Within ML-DFT-r2SCAN, amorphous SiO2/HfO2 with an oxide layer of 50% Ce and 50% Sc (remark: a learned potential made the glass; this method failed a lab check; the HfO2 is largely crystalline) is found to have a threshold shift of -0.382 V.